Estimated by a model fitted to DFT

m-HfO2, complex of B at the Hf position and interstitial H / ML-estimated HSE06 (remark: shallow levels aren't counted) / transition level above valence band (-2/-3) 5.67 eV
Y2O3 (yttrium oxide) (No. 206), migration of the Nb_Y–V_Y pair, bixbyite, -2 charge state / ML-predicted HSE06 / migration barrier 3.21 eV
h-BN (P63/mmc), Ta on B's site next to interstitial Fe / ML-predicted HSE06 (remark: shallow levels aren't counted) / transition level above valence band (0/-1) 4.42 eV
C (No. 227), migration of the Cu_C–V_C pair, diamond-cubic, -2 charge state / estimated r2SCAN / migration barrier 7.08 eV
molybdenite (MoS2) (No. 194), complex of B at the Mo position and Ni at the Mo position / ML-predicted HSE06 / binding energy (positive if they attract) (B_Mo(-1) + Ni_Mo(0) → B_Mo–Ni_Mo(-1)) 0.39 eV
diamond cubic Si (No. 227), complex of an Ag substitutional and an Ag substitutional / surrogate HSE06 / binding energy (positive if they attract) (Fermi level at the conduction band's bottom) 1.51 eV
zinc-blende GaAs (F-43m), S on As's site next to interstitial F / ML-estimated HSE06 / binding energy (positive if they attract) (S_As(+1) + F_i(-1) → S_As–F_i(0)) 0.54 eV
2H-AlN, complex of Fe at the Al position and In at the Al position / ML-estimated HSE06 / binding energy (positive if they attract) (Fe_Al(0) + In_Al(0) → Fe_Al–In_Al(0)) 0.01 eV
HfZrO4 (Pc), In on Hf's site next to K on Zr's site, an ordered alloy / ML-estimated HSE06 (remark: shallow levels aren't counted) / transition level below conduction band (-1/-2) 4.32 eV
CaF2 (Fm-3m), Ga on Ca's site next to In on Ca's site / ML-predicted HSE06 (remark: shallow levels aren't counted) / transition level above valence band (0/-2) 7.98 eV
tungstenite (WS2) (No. 194), complex of Mo at the W position and Re at the W position / ML-HSE06 (remark: shallow levels aren't counted) / transition level above valence band (+1/0) 1.01 eV
4H-SiC, complex of Cl at the C position and Se at the C position / estimated HSE06 / binding energy (positive if they attract) (Fermi level at the valence band's top) -2.31 eV
hexagonal GaN, complex of As at the Ga position and Re at the Ga position / ML-estimated HSE06 (remark: shallow levels aren't counted) / transition level above valence band (+2/+1) 1.94 eV
theta-Al2O3, complex of Zn at the Al position and interstitial N / ML-predicted HSE06 (remark: shallow levels aren't counted) / transition level above valence band (-1/-2) 3.76 eV
bixbyite In2O3, complex of interstitial C and interstitial Na / estimated HSE06 / binding energy (positive if they attract) (C_i(+2) + Na_i(+1) → C_i–Na_i(+3)) -0.41 eV
α-quartz SiO2, complex of Fe at the Si position and S at the O position / estimated HSE06 (remark: shallow levels aren't counted) / transition level above valence band (0/-1) 3.51 eV